Estimates, from a fitted model

Columns: ML-estimated high-frequency relative permittivity; ML-estimated coefficient of linear thermal expansion [10⁻⁶/K]; ML-estimated thermal conductivity [W/(m K)]; ML-estimated band gap [eV]; ML-estimated static relative permittivity
Bi0.65In0.35VO4: 5.3 9 1.64 2.4 32
SnBrN: 5.01 15 6.8 2.2 11
Ba0.3Mg0.7F2: 2.00 17 2.65 10.1 8
CaF1.9Cl0.1: 2.13 21 5.1 10.5 7.5
BeTm4O7: 3.60 9 3.40 5.8 14
cadmium disulfate (CdS2O7): 2.57 16 2.43 6.0 6.0
FeTb2Se4: 7.6 10 1.42 0.9 15
Ge2Te4Bi2Se: 32.5 17 0.55 0.39 150
Dy2Te2O7: 4.24 11 1.84 3.6 15
AuBrO: 7.2 17 2.37 1.3 9
Fe0.05Mn0.95F2 (P4_2/mnm): 2.21 12 4.55 8.4 7.6
RbMn(WO4)2: 3.55 13 1.84 2.5 10
Ba3LaO6Sc (R-3c): 4.08 12 1.17 4.4 27
Sr2Fe12Cu2O22: 5.9 10 5.01 1.7 20
ICl2.85F0.15: 4.27 40 0.75 2.2 5.0
SCl4 (P212121): 3.67 39 1.29 3.3 4.8